NbH2 on GaN(000-1) was studied in ML-r2SCAN with HSE06 band edges (remark: this method failed a lab check), where its Schottky barrier height for holes equals 2.2 eV.
Within ML-r2SCAN+rVV10, Bi9Cu2Mn2N3 (R-3m, No. 166) is found to have a formation energy per atom including spin-orbit coupling of 0.1 eV per atom.
Within ML-DFT-r2SCAN, Nb4PdV3Zn4 (P6_3/mmc, No. 194) is found to have an unscreened free-electron (Drude) plasma energy of 2.4 eV.
P4Si3 (P-43m, No. 215) was studied in ML-DFT-r2SCAN, where its maximum phonon gap width Δω_max equals 37 1/cm.
AgBNb4S4 (I222, No. 23) was studied in ML-r2SCAN+rVV10, where its transverse sound velocity equals 2.8 km s⁻¹.
Within ML-DFT-r2SCAN, C26H22N6 (P-1) is found to have a vibrational Helmholtz free energy at 600 K of 141 meV/atom.
Within ML-r2SCAN+U, Cu3F12Na4Pb (Im-3, No. 204) is found to have a predicted electronic band gap E_g with SOC included of 2.9 eV.
Within ML-r2SCAN and HSE06, CuIn2LiMg8Se16 (P1, No. 1) is found to have a maximum piezoelectric coupling k² for the thickness mode of 1.9 %.